{"compound": "Ho2O2Te", "space_group": "#164", "system": "temperature: 300", "method": "ML-r2SCAN meta-GGA", "κL (avg., isotopically pure, 300 K, r2SCAN-BTE) [W m-1 K-1]": 10.5}